{"compound": "W2CoPd", "space_group": "P4/mmm", "method": "ML-r²SCAN", "plasma frequency [eV]": 5.2}
{"compound": "Pd5SnCd3Ba", "space_group": "Fm-3m", "method": "ML-r2SCAN+rVV10", "plasma frequency [eV]": 4.8}
{"compound": "Sn5Pd6Hf", "space_group": "Cmmm", "method": "ML-r²SCAN", "plasma frequency [eV]": 4.2}
{"compound": "Y5Ni2Pt", "space_group": "I4/mcm", "method": "ML-r²SCAN", "plasma frequency [eV]": 2.2}
{"compound": "Ca2MgNi3As4", "space_group": "P-4m2", "method": "ML-r²SCAN", "plasma frequency [eV]": 3.4}
{"compound": "Au2TmSi2", "space_group": "Immm", "method": "ML-r²SCAN", "plasma frequency [eV]": 4.5}
{"compound": "Co2EuSb2", "space_group": "I4/mmm", "method": "ML-r²SCAN", "plasma frequency [eV]": 3.3}
{"compound": "Bi3ZrNa2", "space_group": "P2_1/m", "method": "ML-r2SCAN+rVV10", "plasma frequency [eV]": 3.1}
{"compound": "Ag7Ga4Au", "space_group": "Pmn2_1", "method": "ML-r2SCAN+rVV10", "plasma frequency [eV]": 5.7}
{"compound": "Au3Al10Mn2La7", "space_group": "Ibam", "method": "ML-r²SCAN", "plasma frequency [eV]": 1.7}
{"compound": "Rh2GeGa", "space_group": "P4/mmm", "method": "ML-r²SCAN", "plasma frequency [eV]": 5.7}
{"compound": "Ga4AlCo3", "space_group": "Pmmm", "method": "ML-r²SCAN", "plasma frequency [eV]": 3.6}
{"compound": "HoRhSn2", "space_group": "P4/mmm", "method": "ML-r²SCAN", "plasma frequency [eV]": 4.5}
{"compound": "Ba6P2ON", "space_group": "C2/m", "method": "ML-r²SCAN", "plasma frequency [eV]": 1.6}
{"compound": "Na2Y4AsS", "space_group": "P2/m", "method": "ML-r2SCAN+rVV10", "plasma frequency [eV]": 2.2}
{"compound": "CaGe5", "space_group": "Imma", "method": "ML-r²SCAN", "plasma frequency [eV]": 5.5}